Estimated by a model fitted to DFT

crystal  space group  case  functional  remark  result
monoclinic HfO2  P21/c  interstitial Be next to interstitial Li  estimated DFT-HSE06  shallow levels aren't counted  ε(3+/+) − Ev 4.07 eV
zinc oxide  -  nearest-neighbor Ag_Zn–Re_Zn pair  ML-DFT-HSE06  shallow levels aren't counted  ε(+/0) − Ev 2.37 eV